Machine-learning estimates, not calculations

We ran ML-r2SCAN on interstitial S atoms [0] in rutile SnO2 and found that its diffusion barrier is 0.83 eV.

We ran surrogate HSE06 on a Ni_i interstitial beside substitutional Nb on the Mo sublattice in bulk 2H-MoS2 (remark: shallow levels aren't counted) and found that its 0/-1 level relative to the VBM is 1.2 eV.

We ran ML-HSE06 on a complex of Al occupying one Ge site and the F-on-Ge substitution at nearest-neighbour separation in zinc-blende SiGe (an ordered alloy) (remark: shallow levels aren't counted) and found that its ε(+2/+1) referenced to the valence band edge is 0.38 eV.

We ran ML-estimated HSE06 on the 0 state of P_int in Si2N2O in Cmc21 (orthorhombic) and found that its hopping barrier for long-range diffusion is 1.01 eV.

When Sr at a Hf site next to interstitial Co in hafnon, HfSiO4 is calculated with ML-estimated HSE06 (remark: shallow levels aren't counted), the -1/-2 thermodynamic level below the CBM is 0.86 eV.

We ran surrogate HSE06 on Li on Al's site next to interstitial Cl in θ-Al2O3 and found that its binding energy when E_F lies at mid-gap is 1.33 eV.

We ran ML-estimated HSE06 on the As_Si-Cu_i complex in 4H-SiC and found that its binding energy (positive if they attract) (As_Si(+1) + Cu_i(0) → As_Si–Cu_i(+1)) is 0.18 eV.

When Al on Hf's site next to Te on O's site in HfZrO4 in Pc (an ordered alloy) is calculated with ML-HSE06, the binding energy (positive if they attract) (Al_Hf(-1) + Te_O(+4) → Al_Hf–Te_O(+3)) is 3.04 eV.

When the first-neighbour pair formed by interstitial O and Ca on the Ge sublattice in germanium is calculated with ML-HSE06, the binding energy (positive if they attract) (Ca_Ge(-2) + O_i(0) → Ca_Ge–O_i(-2)) is 0.33 eV.

We ran surrogate HSE06 on Si on Zn's site next to Ti on Zn's site in wurtzite ZnO and found that its binding energy with pair and constituents neutral is -0.46 eV.

When substitutional hafnium on the magnesium sublattice next to niobium substituting for magnesium in rock-salt MgO is calculated with estimated HSE06, the charge-neutral pair binding energy is 0.83 eV.

When a nearest-neighbor pair of substitutional Sb on the La sublattice and a Ge atom occupying a La site in hexagonal La2O3 is calculated with ML-estimated HSE06 (remark: shallow levels aren't counted), the transition level for -1/-3 relative to the VBM is 4.23 eV.